Calculated results with some random noise added

alpha-Al2O3 (R-3c), Mg on Al's site next to Zr on Al's site; approximate HSE06; binding energy (positive if they attract) (Mg_Al(-1) + Zr_Al(-1) → Mg_Al–Zr_Al(-2)): -0.35 eV
beta-Si3N4, antisite Si on the N sublattice neighboring B incorporated on the Si sublattice; approximate HSE06 (remark: B_Si–Si_N can rearrange into a lower defect); binding energy (positive if they attract) (Fermi level at the valence band's top): 3.61 eV
alpha-quartz SiO2, O vacancy neighboring B incorporated on the Si sublattice; approximate HSE06; binding energy (positive if they attract) (B_Si(-1) + v_O(+2) → B_Si–v_O(+1)): 4.72 eV
hexagonal BN, antisite B on the N sublattice neighboring antisite B on the N sublattice; approximate HSE06; binding energy (positive if they attract) (B_N(-1) + B_N(-1) → B_N–B_N(-2)): 1.06 eV
2H-MoS2, S vacancy neighboring Ti incorporated on the Mo sublattice; approximate HSE06; binding energy (positive if they attract) (between neutral defects): 0.64 eV
monoclinic HfO2, Ta incorporated on the Hf sublattice neighboring La incorporated on the Hf sublattice; approximate HSE06; binding energy (positive if they attract) (Fermi level at the conduction band's bottom): -0.08 eV
tetragonal SrTiO3 (I4/mcm), vacancy of Sr next to a vacancy of Sr; approximate HSE06 (remark: sensitive to the host's soft mode; the perfect host can distort, which the reference lacks; v_Sr–v_Sr(-4) may not be converged); binding energy (positive if they attract) (v_Sr(-2) + v_Sr(-2) → v_Sr–v_Sr(-4)): 0.03 eV
hexagonal GaN, N interstitial neighboring O incorporated on the N sublattice; approximate HSE06; binding energy (positive if they attract) (Fermi level at mid-gap): 0.06 eV
diamond cubic Si (Fd-3m), Si interstitial neighboring substitutional Al; approximate HSE06 (remark: Al_Si–Si_i(+2) has rearranged away from the named sites); binding energy (positive if they attract) (Fermi level at the valence band's top): 1.91 eV
zinc-blende AlAs (F-43m), H interstitial defect neighboring an As vacancy; approximate HSE06; binding energy (positive if they attract) (Fermi level at the conduction band's bottom): 0.77 eV
rutile SnO2 (P42/mnm), In incorporated on the Sn sublattice neighboring Al incorporated on the Sn sublattice; approximate HSE06; binding energy (positive if they attract) (Al_Sn(0) + In_Sn(-1) → Al_Sn–In_Sn(-1)): 0.15 eV
monoclinic ZrO2, Sc incorporated on the Zr sublattice neighboring Al incorporated on the Zr sublattice; approximate HSE06 (remark: the host may rearrange around Al_Zr–Sc_Zr(0)); binding energy (positive if they attract) (between neutral defects): 1.33 eV